Approximate values: calculated results with some random noise added.

System: Pt diffusing interstitially in bulk 2H-tungsten(IV) selenide (P6₃/mmc, net charge 0); functional: approximate hybrid DFT (HSE06); Em in the (0 0 1) plane: about 0.9 eV.
Property: average segregation energy per defect; system: the oxygen-decorated Σ5(310) grain boundary of molybdenum (solute in interstice 1, 2-fold supercell); approximate r2SCAN (Ansatz, on a learned potential's structure, mesh ang: 32) value: -2.0 eV.
Approximate DFT (r2SCAN) pair binding energy (isolated defects minus complex) for As_Si⁺ + Nᵢ⁰ → (As_Si–Nᵢ)⁺ for the As-N pair (As_Si–Nᵢ) in 4H-carborundum (remark: N_i can rearrange into a lower defect): about 0.62 eV.
For O on N's site next to O on N's site in h-BN (P63/mmc), approximate hybrid DFT (HSE06) gives the (0/-) level's depth below the conduction band minimum as about 0.66 eV.
The entry for the LaₓBi₁₋ₓInO₃ (x = 0.5)/SrSnO₃ heterojunction, coherently strained to (001)-oriented NdScO₃ (remark: this method failed a lab check: barrier for electrons) records the approximate dielectric-dependent hybrid+SOC Ec(SrSnO₃) - Ec(La₀.₅Bi₀.₅InO₃) as -0.93 eV.
Approximate r2SCAN with HSE06 band edges puts the p-SBH for CaGe on GaN(000-1) (remark: this method failed its lab check) at 1.89 eV.
The table lists the approximate r2SCAN+rVV10 ideal work of separation (W_sep) for the P4/mmm FePt(001)/Fm3̄m VN(100) interface as about 3.83 J/m².
For the S-Si pair (S_O–Si_Ga) in monoclinic gallium sesquioxide, the pair binding energy (isolated defects minus complex) for neutral defects at the approximate hybrid DFT (HSE06) level of theory is -0.12 eV.
The approximate DFT (r2SCAN) result for the shift in band alignment of GaP with respect to silicon of N in place of Si at the interface of GaP on Si(001) (1.69×10¹⁴ per cm²) (remark: another sort of site lies lower) is 0.0 eV.
Density functional theory with approximate hybrid DFT (HSE06) puts the barrier to long-range migration in three dimensions for Br migration by the interstitial mechanism in TiO2 (P42/mnm, rutile, charge -1) (remark: In r2SCAN another form that isn't compact lies up to 0.2 eV below the one that the barrier counts from; The lowest form's or the saddle's largest moves, in the smaller cell and then in HSE06, add up to over 0.8 Å, so HSE06's value is less sure) at 1.63 eV.
Approximate r2SCAN (Ansatz, unrelaxed) electron barrier height shift for silicon contacted by amorphous Ti₀.₅₀Si₀.₅₀ (wide sample 1) with the Si atom at site 7 of plane 2 (first neighbours: 2 Ti, 4 Si) replaced by As: about 0.0 eV.
For a system consisting of Si₀.₅Ge₀.₅ on Ge(001) with a substitutional Pb impurity (Ge or Si site) at the interface (1.55×10¹⁴ per cm²) (remark: the alloy is an ordered stand-in), the approximate hybrid DFT (HSE06) interface segregation energy E_seg with respect to bulk Ge is 0.06 eV.
The pair binding energy (isolated defects minus complex) for p-type limit, EF = Ev that approximate hybrid DFT (HSE06) assigns to Fe on Ga's site next to interstitial Be in wurtzite GaN (P63mc) is about 0.23 eV.
The pair binding energy (isolated defects minus complex) for neutral defects for the Zr-H pair (Zr_Si–Hᵢ) in alpha-quartz silicon(IV) oxide, according to approximate hybrid DFT (HSE06), is about 0.44 eV.
